Calculated results with some random noise added

approximate HSE06 run on m-HfO2, In at a site normally held by Hf in the first coordination shell of the V_O defect finished: charge transition level (-2/-3) below the conduction band minimum = 0.32 eV
approximate HSE06 run on alpha-quartz SiO2, nearest-neighbour configuration of an extra O atom between lattice sites and the H_i defect finished: transition level below conduction band (0/-1) = 4.78 eV
approximate HSE06 run on silicon, boron at a silicon site paired with sulfur at a silicon site finished: depth of the +1/0 level below the CBM = 0.32 eV
approximate HSE06 run on zinc-blende ZnS, complex of an Ag_Zn substitution and a missing Zn atom (remark: Ag_Zn–v_Zn can rearrange into a lower defect) finished: -2/-3 thermodynamic level below the CBM = 1.04 eV
approximate HSE06 run on alpha-Al2O3 (R-3c), Ge at a site normally held by Al in the first coordination shell of a single Ge atom replacing Al finished: 0/-2 transition level relative to the CBM (downward) = 2.56 eV
approximate HSE06 run on β-Ga2O3, Mg on Ga's site next to S on O's site finished: depth of the +3/+1 level below the CBM = 2.15 eV
approximate HSE06 run on orthorhombic Si2N2O, vacant nitrogen site beside oxygen substituting for nitrogen finished: CBM-referenced depth of ε(+2/0) = 4.18 eV
approximate HSE06 run on w-AlN, B_Al-V_N pair (remark: B_Al–v_N can rearrange into a lower defect) finished: energy of the +2/+1 transition below the conduction band bottom = 3.62 eV
approximate HSE06 run on β-Si3N4 (P63/m), O on the N sublattice in the first coordination shell of substitutional O on the N site finished: transition level below conduction band (+2/0) = 2.67 eV
approximate HSE06 run on wurtzite GaN (P63mc), nearest-neighbor pair of a missing N atom and Zn in place of one Ga atom finished: +2/0 level below the conduction band minimum = 2.09 eV
approximate HSE06 run on zircon-type ZrSiO4, nearest-neighbor pair of a missing O atom and N at an O site finished: +3/+2 level below the conduction band minimum = 5.72 eV